Output of a DFT surrogate for real and hypothetical materials.

amorphous Ta0.14As0.13Se0.73 by ML-r2SCAN+rVV10 (remark: a learned potential made the glass) → Young's modulus 19.0 GPa
amorphous Zn0.62Ga0.22Hf0.16O1.27 by ML-r2SCAN+rVV10 (remark: a learned potential made the glass) → Young's modulus 102 GPa
amorphous In0.05Ge0.25Te0.24S0.46 by ML-r2SCAN+rVV10 (remark: a learned potential made the glass) → Young's modulus 20.8 GPa
amorphous PSiTiOxNy (P:Si:Ti = 57:26:17, O:N = 59:41) by ML-r2SCAN+rVV10 (remark: a learned potential made the glass) → Young's modulus 112 GPa